amorphous Al2O3 with a crystalline ZrAlC2 overlayer by ML-r2SCAN meta-GGA (remark: a learned potential made the glass) -> unrelaxed work of separation 2.9 J/m²
AlAs–InGaP (In fraction 0.875) heterointerface on GaAs(001) by ML-HSE06 with spin–orbit coupling (remark: this method failed a lab check) -> electron barrier from the first layer into the second -0.3 eV
LaSi on AlN(000-1) by ML-r2SCAN with HSE06 band edges (remark: this method failed a lab check) -> electron barrier 2.7 eV
CaGe/CdZnTe2(110) interface by ML-r2SCAN meta-GGA -> interface energy -0.8 J/m²
ScAl15Si4Ge4S8 (P-1) by ML-r2SCANh -> energy of formation -0.6 eV/atom
RhSn2/Cd2SeTe(001) interface by ML-r2SCAN with HSE06 band edges (remark: this method failed a lab check) -> electron barrier 0.1 eV
C18H15CrNO3 (P-1, triclinic) by ML-r2SCAN, quasi-harmonic to first order -> mean linear thermal expansion at 300 K by r2SCAN 21 10⁻⁶/K
R-3m PtTe(0001)/Fm-3m Li2S(111) interface by ML-r2SCAN+rVV10 with HSE06 band edges (remark: this method failed a lab check) -> electron barrier 3.5 eV
melt-quenched amorphous Ge31Si21S48 by ML-HSE06 hybrid DFT (remark: a learned potential made the glass) -> predicted gap without tail states 2.3 eV
ZrSrTeO6 (P312, trigonal), temperature: 300 by ML-r2SCAN meta-GGA -> mean lattice thermal conductivity with one isotope of each element at 300 K by the Boltzmann equation in r2SCAN 5 W/(m K)
Os(0001) coating on NaCl(110) by ML-r2SCAN+rVV10 with HSE06 band edges -> electron barrier 2.8 eV
SnIn4Te4 (I-43m, cubic) by ML-r2SCAN meta-GGA -> mean electron mass 0.18 m_e
copper, isolated W impurity by ML-r2SCAN meta-GGA -> heat of solution from its element 2.6 eV
monolayer SnS on Ru(10-11) by ML-r2SCAN+rVV10 with HSE06 band edges (remark: this method failed a lab check) -> electron barrier 0.7 eV
ZrCr3Co3Sn2 (P1) by ML-r2SCAN meta-GGA -> phonon-limited resistivity at 300 K 160 μΩ cm
Mg6In9Cu4Si2Sn3(001) surface (Cmmm, orthorhombic) by ML-r2SCAN meta-GGA -> surface energy 0.6 J/m2